# A fitted model's guesses (not calculations)

| compound | symmetry | functional | remark | result |
|---|---|---|---|---|
| RbCaTlBr₂Cl₄ | P312 | ML-r2SCAN+rVV10 | - | effective mass of electrons 0.95 m_e |
| Mg₀.₁₃Sb₀.₅₄Te₀.₁₃Se₀.₂ glass | - | ML-r2SCAN+rVV10 | a learned potential made the glass | dens. 5.50 g/cm3 |
| bilayer Hf5As2Te4 | - | ML-r2SCAN+rVV10 | this method failed a lab check | work of separation 0.381 J m-2 |
| strontium manganese indium sulfide (SrMnIn₄S₈) | R3m | ML-r2SCAN | - | predicted band gap 0.13 eV |